crystalline ScTiN2 on amorphous Al2O3 / ML-DFT (r2SCAN) (remark: a learned potential made the glass; this method failed a lab check) / effective metal work function 3.41 eV
Sr3SeS2 [Immm] / ML-r²SCAN+rVV10 (remark: without LO-TO splitting) / highest phonon wavenumber at q = 0 (without LO–TO splitting) 222 cm⁻¹
non-crystalline Se47S23Si16Sb14 / ML-r²SCAN+D3 (remark: a learned potential made the glass) / ΔE_form -0.31 eV per atom
monoclinic Cu6Sn5Bi2S14 (1 0 -1) [C2/c, no. 15] / ML-r²SCAN+rVV10 / ionisation energy 4.85 eV
non-crystalline Ta2O5-TiO2-ZrO2 (molar ratio 70.9:17.1:12) / ML-r²SCAN with HSE06's shift (remark: a learned potential made the glass; this method failed a lab check) / predicted Tauc gap 4.53 eV
orthorhombic LaMgAl [Pnma, no. 62] / ML-DFT (r2SCAN) / formation energy from the elements -0.34 eV per atom
P42/mnm ZnF2(100) on P-3m1 HfS2(0001), fit 2 / ML-r²SCAN+rVV10 (remark: this method failed a lab check) / separation work 0.23 J/m2
tetragonal Ca3V2H4Si2O8 [I4_1/acd, no. 142] / ML-DFT (r2SCAN) / bulk modulus K 115 GPa